Predictions of a model fitted to DFT for known or invented materials (not simulated directly)

With ML-r2SCAN+rVV10 with HSE06 band edges, we obtain for the tetragonal TaO2(101)/tetragonal GeO2(100) contact (remark: this method failed a lab check) an electron barrier of -0.1 eV.